Calculated results with some random noise added

1. m-HfO2, Sc atom occupying a Hf site next to Sn at a Hf site: approximate HSE06 CBM-referenced depth of ε(+2/0) 5.64 eV